Estimates for ideal, clean interfaces

estimated r2SCAN+rVV10 predicts that PdGa(110) [P2₁3] on ZnAl₂S₄(110) [Fd3̄m] (remark: this method failed a lab check: work of separation) has a work of interfacial separation of 1.1 J m⁻².
estimated r2SCAN+rVV10 predicts that TiAl(101) [P4/mmm] on Sr₃SnO(100) [Pm3̄m] has a work of interfacial separation of 1.7 J m⁻².
estimated r2SCAN+rVV10 predicts that F-43m SiC(111)A on Pnnm RuAs2(001) has a work of interfacial separation of 3.2 J m⁻².
estimated r2SCAN+rVV10 gives MoN(101̄1) [P6₃mc] on TaNi₂(110) [I4/mmm] a work of interfacial separation of 3.9 J m⁻².
estimated r2SCAN+rVV10 predicts that I4/mcm TiSb2(112) on P-6m2 MoP(0001) has a work of interfacial separation of 3.8 J m⁻².
estimated r2SCAN+rVV10 gives the Sn(100)–bismite-structured Bi₂O₃(1̄01) interface (remark: this method failed a lab check: a work of adhesion's change between two substrates) a work of separation (WoS) of 0.6 J m⁻².
estimated r2SCAN+rVV10 gives Ni(110) [Fm3̄m] on WC(112̄0) [P6̄m2] a work of interfacial separation of 4.1 J m⁻².
estimated r2SCAN+rVV10 gives LaYO₃(100) [Pnma] on Ca₃WO₆(001) [P2₁/c] a work of interfacial separation of 1.4 J m⁻².
estimated r2SCAN+rVV10 gives Sn(110) [I4₁/amd] on RbO(013) [Immm] (remark: this method failed a lab check: work of separation) a work of interfacial separation of 0.3 J m⁻².
estimated r2SCAN+rVV10 predicts that Be(0001) on CeO2(111) (fluorite structure) (remark: this method failed a lab check: a work of adhesion's change between two substrates) has a work of separation (WoS) of 1.8 J m⁻².
estimated r2SCAN+rVV10 predicts that YbIn(100) [Pm3̄m] on K₂SO₄(001) [Pnma] (remark: this method failed a lab check: work of separation) has a work of interfacial separation of 0.6 J m⁻².
estimated r2SCAN+rVV10 gives Pm-3m BaMoO3(110) on Cmc21 Sr2Nb2O7(010) (remark: this method failed a lab check: work of separation) a work of interfacial separation of 1.1 J m⁻².
estimated r2SCAN+rVV10 gives the Rh(111)–monazite-structured LaPO₄(001) interface (remark: this method failed a lab check: a work of adhesion's change between two substrates) a work of separation (WoS) of 0.9 J m⁻².
estimated r2SCAN+rVV10 gives CaF₂(111) [Fm3̄m] on BAs(111)A [F4̄3m] a work of interfacial separation of 0.3 J m⁻².
estimated r2SCAN+rVV10 gives Nb₅Se₄(110) [I4/m] on SrMoO₄(101) [I4₁/a] (remark: this method failed a lab check: work of separation) a work of interfacial separation of 0.7 J m⁻².
estimated r2SCAN+rVV10 predicts that P-6m2 NbN(10-10) on P4/nmm WO3(001) (remark: this method failed a lab check: work of separation) has a work of interfacial separation of 0.8 J m⁻².